Estimated by a model fitted to DFT

We ran surrogate r2SCAN+rVV10 on the SiC(111)A (F-43m)/hexagonal GaN(0001)A interface and found that its work of separation W_sep is 4.25 J/m². When Hf(0001) in contact with In2O3(11−20) (corundum type) is calculated with surrogate r2SCAN+rVV10 (remark: this method failed a lab check: a work of adhesion's change between two substrates), the work of separation W_sep is 4.79 J/m².